Within ML-r²SCAN, Tb7YO12 in I212121 is found to have a vibrational Helmholtz energy A_vib at 1000 K of -255 meV per atom.
Within ML-r²SCAN, Sr2NbN3 in Cmc21 is found to have an electronic polarisability of 15.3 Å³ per formula unit.
the Ti-Ni compound Ti11Ni4 in P42/mnm, #136 was studied in ML-r²SCAN, where its absorptive part of the interband relative permittivity at 1 eV equals 50.8.
Within ML-r²SCAN, MgPdMn2C (magnesium palladium manganese carbide) in P4/mmm, #123 is found to have a mean ε2 over 800–2500 nm (interband only, no Drude term) of 28.4.
Pt6Sn2Ge in P-62m was studied in ML-r²SCAN, where its N(E_F) with SOC equals 0.201 per eV per atom.
Within ML-r²SCAN+U, HgMo6O10 (mercury molybdenum oxide) in Pnma, #62 is found to have a spontaneous magnetization of 0.003 T.
BaLaAgSSe2 in Cmcm, #63 was studied in ML-r²SCAN+rVV10 and r²SCAN, where its polaronic electron mass equals 1.09 m0.
the Co-Ni-Pt-Sn compound CoNiPtSn2 in Pmma, #51 was studied in ML-r²SCAN, where its energy of the lowest non-ferromagnetic order relative to the ferromagnetic state equals -15 meV per magnetic atom.